Calculated results with some random noise added

{"compound": "monoclinic HfO₂", "system": "Ba-for-Hf substitution", "method": "approximate HSE06", "remark": "the host may rearrange around Ba_Hf(+1); a lower state of Ba_Hf(+1) may be missing; the host may rearrange around Ba_Hf(0)", "(0/+1) CTL above the VBM [eV]": 0.98}